Estimated by a model fitted to DFT

Task: estimate the estimated r2SCAN+rVV10 result for P-3m1 Sc2C(01-11) deposited on Pm-3m LaAlO3(110) (remark: this method failed a lab check: work of separation).
Answer: work of separation per unit area 1.82 J/m²

Task: estimate the estimated r2SCAN+rVV10 result for P-6m2 MoP(0001) deposited on P42/nmc Nb4O5(201).
Answer: work of separation per unit area 3.95 J/m²